Approximate values from a learned model (not calculations).

Within ML-r²SCAN+rVV10, a-Bi-Si-Al-O (cation ratio Bi:Si:Al = 44:33:23) (remark: a learned potential made the glass) is found to have an energy of formation from the elements of -2.35 eV atom⁻¹.